Learned estimates of DFT results for known or invented materials:

According to ML-hybrid DFT (HSE06), magnesium silicon tantalum aluminum oxynitride glass (Mg0.37Si0.31Ta0.2Al0.12O0.835N0.557) (remark: a learned potential made the glass) has an estimated gap with tail states of 3.76 eV. At the ML-hybrid DFT (HSE06) level, S0.89As0.11 glass (remark: a learned potential made the glass) shows an estimated gap without tail states of 3.12 eV. At the ML-DFT (r2SCAN) level, Te0.7Al0.3O1.85 glass (remark: a learned potential made the glass) shows an estimated gap with tail states of 2.52 eV. According to ML-DFT (r2SCAN), Y0.42Si0.31Al0.19Ti0.08O1.7 glass (remark: a learned potential made the glass) has an estimated gap with tail states of 3.61 eV.